Surrogate-model predictions for real and hypothetical materials:

According to ML-DFT-r2SCAN, Ni₂(SeO₄)(MoO₃) (P2₁, No. 4) has an enthalpy of formation of -1.44 eV atom⁻¹.

According to ML-DFT-r2SCAN, a neutral vacant Mo site in Al₃ReMo₈C₃N (P6̄m2, No. 187) (Mo-rich) has an E_f of 1.70 eV.